Machine-learning estimates, not calculations

4H-SiC, Fe on the Si site paired with a Be atom at an interstitial site by ML-estimated HSE06 (remark: shallow levels aren't counted) → E(+1/0) − E_VBM 1.73 eV
θ-Al2O3, F on O's site next to interstitial Cl by ML-HSE06 (remark: shallow levels aren't counted) → ε(+1/0) above the valence band maximum 2.82 eV
monoclinic HfO2, single Cu interstitial as a nearest neighbour of Li at an interstitial site by surrogate HSE06 → binding energy of the complex formed via Cu_i(+1) + Li_i(+1) → Cu_i–Li_i(+2) 0.01 eV